- ScMg4Ba2 (Cmcm): ML-r²SCAN incompressibility 23 GPa
- tetragonal Fe2CoIr5 (I4/mmm), neutral Co vacancy, Co-rich conditions: ML-r²SCAN E_f 1.8 eV